Rough figures, taken from calculations and perturbed at random

formula; system; method; (5+/3+) charge transition level above the VBM [eV]
monoclinic HfO2; nitrogen-fluorine pair (NO–FO); approximate HSE06; 1.43